These notes report only estimates from a machine-learned model of what the named methods would give, not calculations or measurements. Some random noise has been added.

Our estimated HSE06 estimate of the interstitial binding energy (relative to the existing neutral cluster and a distant neutral interstitial, positive if bound) for one C atom in an interstitial position held at a dopant-vacancy complex of composition Sn2V in germanium is 4.1 eV.
The value we adopt for the estimated HSE06 binding energy (neutral pair relative to its separate neutral parts, positive if bound) of a defect pair in silicon with a substitutional Na atom next to the Pd_i defect is 2.7 eV.
In the estimated HSE06 description of a complex of substitutional Li and one Mg atom in place of a host Ge atom at nearest-neighbour separation in germanium (remark: all defects neutral), the pair binding energy is 2.0 eV.
The table lists the estimated HSE06 pairing energy (isolated neutral defects minus neutral pair, positive if bound) for the 1NN complex of one Co atom in place of a host Ge atom with Ba substituting for Si in SiGe (F-43m) as 1.5 eV.
With the estimated HSE06 functional, the total binding energy (fully separated minus clustered, neutral charge states throughout) for a cluster of two Te and two Ga substituted next to a vacancy in silicon works out to 8.38 eV.
For a pair of adjacent defects in Ge comprising S at an interstitial site and the Zr_i defect, the estimated HSE06 binding energy (cost of moving the two defects far apart, all species neutral) is about 1.12 eV.
Within estimated HSE06, the binding energy (neutral pair relative to its separate neutral parts, positive if bound) for the first-neighbour pair formed by the Sr-on-Si substitution and interstitial Cr in SiGe, ordered as zinc blende (the real alloy is random) comes to 2.3 eV.
Property: neutral binding energy (referenced to the two isolated neutral defects, positive if pairing is favoured); system: Cr substituting for Si and one Na atom in an interstitial position on neighbouring sites in Si; estimated HSE06 value: 1.7 eV.
Evaluating the interstitial binding energy (relative to the existing neutral cluster and a distant neutral interstitial, positive if bound) for interstitial Zr added to the Te3V complex in silicon with estimated HSE06 gives 1.59 eV.
Q: What is the estimated HSE06 pair binding strength (energy by which the neutral pair lies below its separate neutral constituents) for an extra N atom between lattice sites with an extra C atom between lattice sites as its nearest neighbour in silicon? A: about 2.62 eV.
Next is SiGe with a single C interstitial sitting right next to Bi substituting for Ge, where estimated HSE06 puts the pair stabilization energy (energy saved by combining two neutral defects into a neutral complex) at 0.9 eV.
The estimated HSE06 result for the pair binding energy (energy of the isolated neutral defects minus that of the neutral pair) of O at a site normally held by Ge immediately neighbouring an interstitial Zr atom in SiGe, ordered as zinc blende (the real alloy is random) is 2.71 eV.
What does estimated HSE06 give for the binding energy (separated minus paired, all defects neutral) of the nearest-neighbour configuration of a single F interstitial and an interstitial Cr atom in Ge? 0.8 eV.
Within estimated HSE06, the association energy (energy released on pairing, with all species neutral) for Nb occupying one Si site and the Ca-on-Ge substitution in adjacent positions in the SiGe (F-43m) lattice comes to 3.1 eV.
The interstitial trapping energy for a single Pt interstitial added to a vacant site bordered by one Ga in substitutional positions in silicon (remark: all defects neutral), according to estimated HSE06, is 4.5 eV.
